Estimated by a model fitted to DFT

Formula  Functional  Remark  Work of separation [J/m²]
Ca3SiO(001) (Pnma)/CuRhO2(10-14) (R-3m)  ML-predicted r2SCAN+rVV10  -  3.54
thulium(10-11) (P63/mmc)/Ti3Se4(10-10) (P63/m)  ML-predicted r2SCAN+rVV10  -  2.43
NaInSe2(10-14) (R-3m)/antimony selenide (100) (Pnma)  ML-predicted r2SCAN+rVV10  -  0.28
F-43m HoAuSn(110) on Fm-3m K2S(111)  ML-predicted r2SCAN+rVV10  -  0.55
Zr9S2(001) (I41/amd)/potassium tetrachloroplatinate (001) (P4/mmm)  ML-predicted r2SCAN+rVV10  this method failed a lab check: work of separation  1.57
nickel disilicide (110) (Fm-3m)/tungsten(110) (Im-3m)  ML-predicted r2SCAN+rVV10  -  4.45
Pm-3m HoRh(110) on I4/mmm ZrH2(101)  ML-predicted r2SCAN+rVV10  -  2.18
tantalum diboride (0001) (P6/mmm)/AuZn(110) (Pm-3m)  ML-predicted r2SCAN+rVV10  -  3.85